Crystal  Symmetry  Case  Theory  Remark  Transition level above valence band (0/-1) [eV]
tetragonal ZnSc2Se4  No. 82  Li-on-Zn substitution (LiZn)  ML-HSE06 hybrid DFT  further charges may be stable  0.21